Machine-learning estimates, not calculations

crystal  space group  case  theory  remark  result
monoclinic HfO2  -  B_Hf-Co_i pair  estimated HSE06  -  energy gain upon B_Hf(0) + Co_i(+3) → B_Hf–Co_i(+3) 1.74 eV
InGaZnO4  P2/m  B replacing an In atom paired with an In vacancy, an ordered alloy  ML-HSE06  -  energy released by the reaction B_In(0) + v_In(0) → B_In–v_In(0) 0.74 eV
4H-SiC  P63mc  Be at an interstitial site paired with interstitial Co at nearest-neighbour distance  estimated HSE06  shallow levels aren't counted  transition level above valence band (+3/+1) 1.21 eV
baddeleyite (ZrO2)  -  complex of hafnium on the zirconium site and a W_Zr substitution  surrogate HSE06  shallow levels aren't counted  0/-1 thermodynamic level (from VBM) 4.83 eV
Si3N4  P63/m  Pd migration by the interstitial mechanism, β-phase, charge +1  ML-predicted HSE06  -  migration energy 0.29 eV
SiGe, ordered as zinc blende (the real alloy is random)  -  Lu in interstitial configuration in the +3 charge state  estimated HSE06  -  diffusion barrier 1.64 eV
theta-Al2O3  C2/m  Cu at an interstitial site adjacent to one O atom in an interstitial position  surrogate HSE06  shallow levels aren't counted  energy of the 0/-1 transition below the conduction band bottom 2.99 eV
Sc2O3  Ia-3  Sn_int^+4, bixbyite  surrogate r2SCAN  -  migration barrier 2.16 eV
wurtzite ZnO  P63mc  As on O's site next to interstitial Zn  surrogate HSE06  -  complex binding energy for total charge +1 1.73 eV
LaAlO3  R-3c  In migration by the interstitial mechanism, rhombohedral, charge +3  ML-r2SCAN  -  migration barrier 1.29 eV
β-Ga2O3  -  substitutional Cl on the O sublattice next to a Mn_Ga substitution  ML-HSE06  -  neutral complex dissociation energy 2.08 eV
wurtzite AlN  -  Ta on Al moving with a neighbouring V_Al carrying total charge -1  ML-predicted HSE06  -  energy barrier for diffusion (excluding formation) 2.87 eV